ML-r²SCAN+rVV10 predicts that non-crystalline aluminum-phosphorus-hydrogen (72 at.% Al, 6 at.% P and 22 at.% H, density 1.976 g/cm³) (remark: a learned potential made the glass) has an E of 76 GPa.
ML-r2SCAN gives Mg3Cd3Ag2GeS9 (P-1) (remark: without LO-TO splitting) a highest optical phonon frequency at Γ of 389 1/cm.
ML-r2SCAN predicts that tetragonal Zr2Ni9Ga (P4/mmm) has an elastic shear modulus of 88 GPa.
ML-r2SCAN predicts that monoclinic Ti3Be2Zn3Ag2O12 (P2/c) has an elastic shear modulus of 51 GPa.
ML-r²SCAN+rVV10 gives rhombohedral SiW2Te4Se2 (R3m) a predicted band gap of 0.19 eV.
ML-r²SCAN+rVV10 with HSE06 band edges gives WC(11-20) on top of hexagonal MoS2(0001) (remark: this method failed a lab check) an electron injection barrier of 0.54 eV.
ML-r²SCAN+D3 predicts that amorphous Se26Ga6Te68 (remark: a learned potential made the glass) has a formation energy per atom of 0.02 eV per atom.
ML-HSE06 with spin-orbit coupling where it matters, averaged at 300 K, over all directions gives LiCaP (P63/mmc) a ⟨m_h*⟩ (HSE06) of 0.37 m_0.
ML-PBEsol predicts that a tetragonal SrCa2Ag3(100) slab (P4/mmm) has a work function φ of 3.19 eV.
ML-r2SCAN predicts that the Ca_N–N_Ca double antisite in rhombohedral SrCa7Mg3Ga5N5 (R3) (charge: 0) has a total energy change on exchanging the positions of two nearby atoms of 4.94 eV.
ML-r2SCAN gives RaCoSi3O8 (C2) a static k value of 7.6.
ML-r2SCAN gives orthorhombic Dy3Ti4Sn4 (Immm) an elastic shear modulus of 51 GPa.
ML-r2SCAN predicts that AlFe on amorphous Al2O3 (remark: a learned potential made the glass; this method failed a lab check) has an effective work function of 3.64 eV.
ML-r²SCAN with HSE06 band edges predicts that Zn on Be's site in Be2SiO4 (R-3) (remark: further charges may be stable) has a (0/-) level relative to the valence band maximum of 7.02 eV.
ML-r²SCAN+rVV10 predicts that rhombohedral Ba2SnBi4 (R3m) has a formation energy of -0.63 eV per atom.
ML-r²SCAN with HSE06 band edges predicts that B vacancy in Sr6ScRh(BO3)6 (R-3) (in the growth that favours it most) (remark: further charges may be stable) has a defect formation enthalpy with the Fermi energy at midgap of 2.91 eV.
ML-r2SCAN predicts that K4HfZrU2O12 (Fm-3m) has a predicted band gap of 2.13 eV.
ML-r²SCAN+rVV10 gives monoclinic C4H5N3S (P21/c) (remark: without LO-TO splitting) a highest optical phonon frequency at Γ of 3314 1/cm.
ML-r²SCAN+rVV10 gives bilayer AuAgCl4 (remark: this method failed a lab check) a work of separation of 0.233 J/m2.
ML-r2SCAN predicts that an orthorhombic YbPtSnGa(112) slab (Pnma) has an energy of hydrogen adsorption with the regularized-restored SCAN (r²SCAN) functional of -0.40 eV.
ML-r2SCAN predicts that triclinic CsCd2BiMo9S21 (P-1) has a predicted band gap of 1.06 eV.
ML-r2SCAN predicts that the AgY–a-ZrO2 interface (remark: a learned potential made the glass; this method failed a lab check) has an effective work function of 3.57 eV.
ML-r²SCAN+rVV10 gives a monoclinic Ga7SbSe20(010) slab (Cm) an ionization energy of 5.49 eV.
ML-r²SCAN with HSE06's shift predicts that non-crystalline Hf28.6La7.1O57.2N7.1 (remark: a learned potential made the glass; this method failed a lab check) has a predicted Tauc optical gap of 4.25 eV.
ML-r²SCAN+rVV10 with HSE06 band edges gives Pt2Si(100) on top of Cu3TaS4(100) (remark: this method failed a lab check) an electron injection barrier of 1.44 eV.
ML-HSE06 gives hexagonal SrAgSn4Br11 (P63/mmc) a predicted band gap of 3.06 eV.
ML-r²SCAN+rVV10 gives non-crystalline Ta-Si-W-Ti-O (cation ratio Ta:Si:W:Ti = 36:23:21:20) (remark: a learned potential made the glass) an E of 65 GPa.
ML-r2SCAN gives an isolated Zn solute atom in hexagonal Ti (P6/mmm) a dissolution energy from the elemental solute of -0.19 eV.
ML-PBEsol gives hexagonal Cu6ZnGe (P-6m2) a predicted band gap of 0.00 eV.
ML-r²SCAN+rVV10 gives a hexagonal Sc9Ga2Ge4Pd3(10-11) slab (P63) a work function φ of 3.64 eV.
ML-r2SCAN gives F in Cu at 600 K a ΔG_seg at grain boundaries of -0.94 eV.
ML-r2SCAN gives trigonal Ag2InGa2 (P-3m1) a compression modulus of 69 GPa.